{"formula": "Nd3MnInS7", "sg": "#173", "xc": "ML-r2SCAN and HSE06", "12 component of the elastic stiffness tensor in Voigt notation [GPa]": 33}
{"formula": "Li2MnPt", "sg": "#123", "xc": "ML-r²SCAN", "12 component of the elastic stiffness tensor in Voigt notation [GPa]": 55}
{"formula": "NbBi", "sg": "#63", "xc": "ML-r²SCAN", "12 component of the elastic stiffness tensor in Voigt notation [GPa]": 57}
{"formula": "LaBeCrSnO6", "sg": "#7", "xc": "ML-r2SCAN+U", "12 component of the elastic stiffness tensor in Voigt notation [GPa]": 129}
{"formula": "LiZnCu4TeRu4Se13", "sg": "I-4", "xc": "ML-r²SCAN", "12 component of the elastic stiffness tensor in Voigt notation [GPa]": 61}
{"formula": "PS2", "sg": "#164", "xc": "ML-r2SCAN+rVV10", "12 component of the elastic stiffness tensor in Voigt notation [GPa]": 40}
{"formula": "SrLaNi3", "sg": "P3m1", "xc": "ML-r2SCAN+rVV10", "12 component of the elastic stiffness tensor in Voigt notation [GPa]": 44}
{"formula": "SrGaZn11", "sg": "#12", "xc": "ML-r²SCAN", "12 component of the elastic stiffness tensor in Voigt notation [GPa]": 47}
{"formula": "Ba2PdAs3", "sg": "#69", "xc": "ML-r²SCAN", "12 component of the elastic stiffness tensor in Voigt notation [GPa]": 34}
{"formula": "KYAgSn", "sg": "#216", "xc": "ML-r²SCAN", "12 component of the elastic stiffness tensor in Voigt notation [GPa]": 33}
{"formula": "CaPdPtSi2", "sg": "#129", "xc": "ML-r²SCAN", "12 component of the elastic stiffness tensor in Voigt notation [GPa]": 78}
{"formula": "Si6MgGa5", "sg": "Cmmm", "xc": "ML-r²SCAN", "12 component of the elastic stiffness tensor in Voigt notation [GPa]": 44}